Values estimated by a neural network for known or invented materials (not calculations).

| crystal | space group | theory | remark | highest phonon wavenumber at q = 0 (without LO–TO splitting) [cm-1] |
|---|---|---|---|---|
| MgNbO3 | R3c, no. 161 | ML-r2SCAN meta-GGA | without LO-TO splitting | 729 |
| Sr2CeHfAs4 | P2/m, no. 10 | ML-r²SCAN+rVV10 | without LO-TO splitting | 217 |
| CsSb(PO4)2 | P-3, no. 147 | ML-r2SCAN meta-GGA | without LO-TO splitting | 1228 |
| IrGe4 | P3121 | ML-r2SCAN meta-GGA | without LO-TO splitting | 257 |
| Ta2As | Pbcm, no. 57 | ML-r2SCAN meta-GGA | without LO-TO splitting | 273 |
| LiGaSeS | C2/m, no. 12 | ML-r²SCAN+rVV10 | without LO-TO splitting | 417 |
| BiSn4 | Cmc2_1, no. 36 | ML-HSEsol | without LO-TO splitting | 146 |
| PbTh(PO4)2 | P-1, no. 2 | ML-r2SCAN meta-GGA | without LO-TO splitting | 1124 |
| Be3Ge4C2S6N6 | C2, no. 5 | ML-r2SCAN meta-GGA | without LO-TO splitting | 2218 |
| K2TeO4 | P21/c | ML-r2SCAN meta-GGA | without LO-TO splitting | 793 |
| ZnPoF6 | Fm-3m, no. 225 | ML-PBE0 | without LO-TO splitting | 553 |
| TiV2NiO6 | R3, no. 146 | ML-r²SCAN+U | without LO-TO splitting | 680 |
| CuCd3InS5 | P1, no. 1 | ML-r²SCAN+rVV10 | without LO-TO splitting | 325 |
| Ca3Zn2V3O12 | I4_1/acd, no. 142 | ML-r²SCAN+U | without LO-TO splitting | 875 |
| TaSbO4 | P-1, no. 2 | ML-r2SCAN meta-GGA | without LO-TO splitting | 908 |
| lithium zinc arsenide (LiZnAs) | P4/nmm, no. 129 | ML-r²SCAN+rVV10 | without LO-TO splitting | 339 |
| FeNi2S4 | Cm, no. 8 | ML-r2SCAN meta-GGA | without LO-TO splitting | 377 |
| Sr3Al2S6 | C2/c, no. 15 | ML-r²SCAN+rVV10 | without LO-TO splitting | 512 |
| C8HKN4O2 | P-1 | ML-r²SCAN+rVV10 | without LO-TO splitting | 3126 |
| Rb6Ti3Te3MoS9 | Pm, no. 6 | ML-r2SCAN meta-GGA | without LO-TO splitting | 490 |
| CuNOF4 | Cc | ML-r²SCAN+U | without LO-TO splitting | 1853 |
| Li2NiCoO4 | C2/c, no. 15 | ML-r²SCAN+U | without LO-TO splitting | 633 |
| BaGd2Sc2O7 | P42/mnm | ML-r2SCAN meta-GGA | without LO-TO splitting | 712 |
| In3Ga3Cu4Se4S7 | I-4, no. 82 | ML-r2SCAN meta-GGA | without LO-TO splitting | 336 |